At the ML-r2SCAN level, Ta4Nb4Au (I4/mmm) shows a bulk modulus of 198 GPa.

According to ML-r2SCAN+rVV10 with HSE06 band edges, Fm-3m SrF2(110) on Pnma BaCeO3(010) has a valence offset (film less substrate) of -3.44 eV.